Approximate values from a learned model for materials that may not exist

B20-type manganese monogermanide | ML-r2SCAN meta-GGA | mean linear CTE at 300 K 27.0 10⁻⁶/K